Machine-learning estimates, not calculations

Pnnm PtGe2(101) on P6/mmm NbAu2(10-10)
functional: ML-predicted r2SCAN+rVV10
work of separation: 3.41 J m-2

P63/mmc MnBi(10-10) on I-42d AgGaSe2(101)
functional: ML-predicted r2SCAN+rVV10
remark: this method failed a lab check: work of separation
work of separation: 0.66 J m-2

L21 Co2FeSi(100) grown on L12 NbIr3(110)
functional: ML-predicted r2SCAN+rVV10
work of separation: 5.68 J m-2

cubic CdSe(110) grown on cubic SrZrO3(110)
functional: ML-predicted r2SCAN+rVV10
work of separation: 1.07 J m-2

trigonal MgCl2(0001) grown on orthorhombic Sr2Ge(001)
functional: ML-predicted r2SCAN+rVV10
work of separation: 0.3 J m-2

tetragonal CaO2(001) grown on rhombohedral LiNbO3(11-20)
functional: ML-predicted r2SCAN+rVV10
work of separation: 0.43 J m-2

P-31m SrSb2O6(11-20) on P63mc GaN(10-10)
functional: ML-predicted r2SCAN+rVV10
work of separation: 2.18 J m-2

cubic HfN(100) grown on cubic TbHg(100)
functional: ML-predicted r2SCAN+rVV10
work of separation: 2.4 J m-2